ML-r2SCAN+rVV10 predicts that tungsten indium germanium oxide glass (In/(W+In+Ge) = 0.13, Ge/(W+In+Ge) = 0.13) (remark: a learned potential made the glass) has a density of 5.38 g/cm³. ML-r2SCAN+rVV10 predicts that niobium bismuth oxide glass (Bi/(Nb+Bi) = 0.47) (remark: a learned potential made the glass) has a density of 6.44 g/cm³. ML-r2SCAN+rVV10 gives magnesium tantalum germanium oxide glass (Ta/(Mg+Ta+Ge) = 0.23, Ge/(Mg+Ta+Ge) = 0.07) (remark: a learned potential made the glass) a density of 5.07 g/cm³. ML-r2SCAN+rVV10 predicts that amorphous S70Zn18Ti12 oxide (remark: a learned potential made the glass) has a density of 3.23 g/cm³. ML-r2SCAN+rVV10 gives aluminum silicon titanium oxide glass (Si/(Al+Si+Ti) = 0.26, Ti/(Al+Si+Ti) = 0.15) (remark: a learned potential made the glass) a density of 3.02 g/cm³. ML-r2SCAN+rVV10 predicts that amorphous P10Se67Te23 (remark: a learned potential made the glass) has a density of 4.51 g/cm³. ML-r2SCAN+rVV10 predicts that indium calcium aluminum oxide glass (Ca/(In+Ca+Al) = 0.18, Al/(In+Ca+Al) = 0.14) (remark: a learned potential made the glass) has a density of 5.75 g/cm³. ML-r2SCAN+rVV10 gives aluminum hafnium zirconium oxide glass (Hf/(Al+Hf+Zr) = 0.26, Zr/(Al+Hf+Zr) = 0.18) (remark: a learned potential made the glass) a density of 5.62 g/cm³. ML-r2SCAN+rVV10 predicts that silicon lanthanum oxide glass (La/(Si+La) = 0.48) (remark: a learned potential made the glass) has a density of 4.57 g/cm³. ML-r2SCAN+rVV10 gives amorphous Co9Ge7Se84 (remark: a learned potential made the glass) a density of 4.32 g/cm³. ML-r2SCAN+rVV10 gives S-Ge-Te-Se glass (25 at.% Ge, 24 at.% Te and 23 at.% Se, balance S) (remark: a learned potential made the glass) a density of 4.04 g/cm³. ML-r2SCAN+rVV10 predicts that amorphous Te57Si35Ti8 oxide (remark: a learned potential made the glass) has a density of 4.42 g/cm³.